ML-hybrid DFT (HSE06) gives the (110) surface of SrWO4 in I41/a (from the bulk band edges) an ionisation energy of 8.38 eV.